Learned estimates of DFT results for possibly hypothetical materials (not calculations).

crystal & space group & method & remark & result \\
\hline
V(110) on ZrSiO4(101) (zircon structure) & - & ML-r2SCAN+rVV10 & this method failed a lab check & work of separation W_sep 2.1 J/m2 \\
WHf on amorphous Al2O3 & - & ML-DFT (r2SCAN) & a learned potential made the glass; this method failed a lab check & Φ_m,eff 3.7 eV \\
Nb6Ni12Pt6Ga14Ge & Pm-3 & ML-DFT (r2SCAN) & - & bulk modulus B_0 189 GPa \\
a-(SnO2)0.494(Ga2O3)0.139(Al2O3)0.127(ZnO)0.241 & - & ML-r2SCAN+rVV10 & a learned potential made the glass & density ρ 5.6 g/cm3 \\